In₀.₅Ga₀.₅As₀.₉₃₇₅Sb₀.₀₆₂₅/In₀.₉₃₇₅Al₀.₀₆₂₅As₀.₈₁₂₅Sb₀.₁₈₇₅ interface (substrate: InP(001)) by ML-HSE06 + SOC (remark: this method failed a lab check) -> valence band offset ΔEv (positive if lower in In₀.₉₃₇₅Al₀.₀₆₂₅As₀.₈₁₂₅Sb₀.₁₈₇₅) -0.3 eV
Sn₄Ga₂Nb₆Hf₃ (space group Fmm2), neutral Ga vacancy, Ga-rich by ML-r2SCAN -> E_form 3.0 eV
ZnCO2 (space group I-42d) by ML-r²SCAN, quasi-harmonic to first order -> average linear CTE at 300 K (r2SCAN) 3 ppm/°C
Ni3Zn3N (space group Fd-3m), (111) surface by ML-RPBE -> adsorption energy of atomic hydrogen at the GGA-RPBE level -0.6 eV
melt-quenched amorphous MoH (atomic ratio Mo:H = 87:13, 2.206 g/cm3) by ML-r²SCAN+rVV10 (remark: a learned potential made the glass) -> formation energy E_f 0.4 eV per atom
amorphous Y69As31 oxide by ML-r2SCAN (remark: a learned potential made the glass) -> energy of formation -3.2 eV per atom
single-layer phosphorene on a Nb(100) electrode by ML-r²SCAN+rVV10 -> unrelaxed separation energy per unit area 6.4 J/m²
CuV2O6 (space group Pbam) by ML-HSE06 -> predicted energy gap 3.4 eV
AlAg₃Y₄ (space group Pmm2) by ML-r2SCAN -> plasma frequency ωp 2.9 eV
β-Ga2O3/β-Al0.75In0.5Ga0.75O3 on β-AlIn0.25Ga0.75O3(001) by an ML model of a dielectric-dependent hybrid + SOC (remark: this method failed a lab check) -> valence band offset ΔEv (positive if lower in β-Al₀.₇₅In₀.₅Ga₀.₇₅O₃) -0.2 eV
Ru₃Mn (space group Pmmn) by ML-r2SCAN -> predicted energy gap 0.0 eV
CaZn2Se3 (space group Cc) by ML-r²SCAN+rVV10 -> predicted energy gap 2.2 eV
VGaSr₂O₆ (space group P2₁/c), (001) slab, from the bulk band edges by ML-r²SCAN+U -> ionization energy 5.2 eV
Rh₃MgH (space group Pm3̄m) by ML-HSE06 -> predicted energy gap 0.0 eV
melt-quenched amorphous In–Hf–Ga–Sn–O (13.7 at.% In, 9.3 at.% Hf, 8.5 at.% Ga, 5.6 at.% Sn and 63 at.% O) by ML-r2SCAN (remark: a learned potential made the glass) -> static k value 16
TbBi2O4Br (space group P4/mmm) by ML-r2SCAN -> bulk modulus B0 75 GPa
lithium chromate(V) (Li₃CrO₄) (space group P2₁2₁2₁), vacancy-mediated O self-diffusion, ion charge: -2, path: the easiest by ML-HSE06 on a learned potential's paths -> migration energy ΔEm 0.6 eV
In₂Ru₃Ge₂ (space group Immm), (011) slab by ML-r2SCAN -> E_vac − EF 4.5 eV
La5Nd4As7Se2 (space group Pm) by ML-r²SCAN+rVV10 -> rigidity modulus 45 GPa
AgCuRh2Te4 (space group Fmm2) by ML-r²SCAN+rVV10 -> plasma frequency ωp 2.3 eV
YGe₂IrPbO₆ (space group R3̄c) by ML-r2SCAN -> rigidity modulus 47 GPa
SiGe(001) covered by CaSi₂ by ML-r²SCAN with HSE06 band edges (remark: this method failed a lab check) -> n-type SBH 0.6 eV
loellingite iron diarsenide by ML-r²SCAN and r²SCAN+rVV10 -> static dielectric constant ε0 33
orthorhombic tritantalum pentanitride, (110) slab, from the bulk band edges by ML-HSE06 -> ionization energy 6.2 eV
melt-quenched amorphous Hf–Zn–Zr–W–O (10 at.% Hf, 9.6 at.% Zn, 8.2 at.% Zr, 6.5 at.% W and 65.6 at.% O) by ML-r²SCAN+rVV10 (remark: a learned potential made the glass) -> elastic modulus 99 GPa
ZnZrO3 (space group R3c) by ML-r2SCAN -> hole effective mass mp* 2.6 m_0
AlIrTi₆ (space group Pm3̄), (210) slab by ML-r2SCAN -> E_vac − EF 3.9 eV
amorphous Ge55Mg21Al16Ta8 oxide by ML-r2SCAN (remark: a learned potential made the glass) -> predicted bandgap with tail states 3.7 eV
CoAl(110) on AlF3(01−12) (rhombohedral trifluoride structure) by ML-r²SCAN+rVV10 with HSE06 band edges -> n-type SBH 2.3 eV
PtPdSi (space group P3̄m1) by ML-r²SCAN, quasi-harmonic to first order -> average linear CTE at 300 K (r2SCAN) 11 ppm/°C
cadmium(II) telluride (CdTe) (space group F4̄3m) by ML-r²SCAN, quasi-harmonic to first order -> average linear CTE at 300 K (r2SCAN) 5 ppm/°C
kesterite SnBeCu₂Se₄, O in an interstitial position by an ML model of the study of a defect (r²SCAN, against HSE06's band edges) (remark: further charges may be stable) -> ΔEf of the defect at midgap under optimal growth conditions for its formation 3.2 eV